Within ML-DFT-r2SCAN, the (01-11) surface of Sn4Ce3TiO12 [R3m] is found to have a γ_surf of 0.59 J/m^2.
the GeSn (Sn content 12.5%)/AlGaP (Al content 68.75%) heterojunction on GaAs(001) was studied in ML-HSE06 + SOC (remark: this method failed a lab check), where its conduction band offset of Al₀.₆₈₇₅Ga₀.₃₁₂₅P with respect to Ge₀.₈₇₅Sn₀.₁₂₅ equals -0.16 eV.
The (001) facet of lanthanum zirconium nitride La₄ZrN₄ [#87] was studied in ML-DFT-r2SCAN, where its vacuum work function equals 2.27 eV.
Sc–Si–Ti–O–N glass (19.5 at.% Sc, 16.7 at.% Si, 3.6 at.% Ti, 40.9 at.% O and 19.3 at.% N) was studied in ML-DFT-r2SCAN (remark: a learned potential made the glass), where its per-atom formation energy equals -2.64 eV per atom.